These calculated values have been blurred a little, so none is exact

Crystal; Symmetry; Case; Theory; Result
Si2N2O; Cmc21; O on N's site next to a vacancy of N; approximate HSE06; (2+/0) CTL above the VBM 1.56 eV
hexagonal La2O3; P-3m1; vacancy of La next to a vacancy of O; approximate HSE06; pairing energy (> 0 is attractive) for (V(La)-V(O))′′′ formed from V(La)′′′ + V(O)× -0.2 eV
wurtzite AlN; P6_3mc, hexagonal; complex of Be replacing Al and H in an interstitial position (Be(Al)–H(i)); approximate HSE06; pairing energy (> 0 is attractive) for (Be(Al)-H(i))× formed from Be(Al)′ + H(i)• 2.07 eV
beta-Ga2O3; C2/m; Ca on Ga's site next to Li on Ga's site; approximate HSE06; pairing energy (> 0 is attractive) for (Ca(Ga)-Li(Ga))× formed from Ca(Ga)′ + Li(Ga)• 1.35 eV